Learned estimates of DFT results for materials that may not exist (not calculations):

At the ML-HSE06 + spin-orbit coupling level, AlP/Hg0.25Zn0.75S0.125Se0.875 on GaAs(001) (remark: this method failed a lab check) shows an electron barrier from the first layer into the second of -0.24 eV.

According to ML-r2SCAN+rVV10 with HSE06 band edges, Ni3Sn4(100) (C2/m) on NdOBr(001) (P4/nmm) (remark: this method failed a lab check; 4f levels left out) has an electron barrier of 1.61 eV.

According to ML-HSE06, Sr2CdP2 [P21/c] has a predicted band gap of 1.73 eV.

According to ML-PBEsol, CoTi2CrB8 [Fmmm] has a resistivity at 300 K of 19.5 μΩ cm.